## P42/nmc HfO2(001) on P63/mmc InGaO3(0001)
ML-r²SCAN+rVV10 with HSE06 band edges results
valence offset (film less substrate): -0.14 eV

## BaAuScTe3 (space group Pnma)
ML-r2SCAN results
static dielectric constant: 20.7

## FeRuBi (space group P4/nmm)
ML-r²SCAN+rVV10 results
plasma frequency: 3.81 eV

## RuAsO4 (space group I4_1md)
ML-r2SCAN results
bulk modulus: 236 GPa

## melt-quenched amorphous Ge0.38S0.38As0.13In0.11
ML-r²SCAN+rVV10 results
remark: a learned potential made the glass
formation energy: -0.18 eV/atom

## Ti2Co3Sb2 (space group P-1)
ML-r2SCAN results
plasma frequency: 1.52 eV

## Cd2SeTe(001) with a NiAs overlayer
ML-r2SCAN results
interface energy: 0.86 J/m²

## Ba4Cu3O7 (space group I-43m)
ML-r²SCAN+U results
mean electron effective mass: 3.7 electron masses

## La4Ti3O12(0001) contacted by LiPd(10-11)
ML-r²SCAN+rVV10 with HSE06 band edges results
remark: this method failed a lab check
electron barrier: 0.49 eV

## Ti2Co2Zn (space group Pm-3n)
ML-r2SCAN results
bulk modulus: 148 GPa

## FrCeSe2 (space group P6_3/mmc)
ML-r²SCAN+rVV10 results
mean electron effective mass: 10.8 electron masses

## NaMnCr4Se8 (space group F-43m)
ML-r2SCAN results
shear modulus: 16.9 GPa

## melt-quenched amorphous Ta0.36Mg0.35Te0.15Ti0.14O1.83
ML-r2SCAN results
remark: a learned potential made the glass
formation energy: -2.72 eV/atom

## c-BN(110) with a MoIr3 overlayer
ML-r²SCAN with HSE06 band edges results
remark: this method failed a lab check
electron barrier: 3.18 eV

## Ni3ZrV4 (space group P21/m), Ni and Zr on each other's sites, charge: 0
ML-r2SCAN results
energy to exchange two nearby atoms: 1.50 eV

## junction between SrZr0.5Ti0.5O3 and PbSnO3 on a (001) NdScO3 substrate
an ML model of a dielectric-dependent hybrid + SOC results
remark: this method failed a lab check
hole barrier from the first layer into the second: -0.73 eV